Estimates from a network trained on simulations for known or invented materials (not simulated directly).

[ML-RPBE] RbTe2 (I4/mmm), (001) surface: CO adsorption energy using the revised PBE functional of Hammer, Hansen and Nørskov = 0.05 eV
[ML-r²SCAN] amorphous SiO2/HfO2 stack with an oxide layer whose cations are 50% actinium and 50% titanium (remark: a learned potential made the glass; this method failed a lab check; the HfO2 is largely crystalline): ΔVt = -0.376 V
[ML-GGA-PBEsol] V9Al6Ta10 (Imm2, No. 44), Va_V× defect, V-rich limit: formation enthalpy = 1.89 eV
[ML-r²SCAN+rVV10] CuAu(101) on top of rock salt-structured ZrC(001) (remark: this method failed a lab check): reversible work per unit area to separate the interface into two free surfaces = 2.21 J/m²